## CrAlF$_6$ (Fm-3m)
ML-r²SCAN+U results
predicted energy gap: 3.8 eV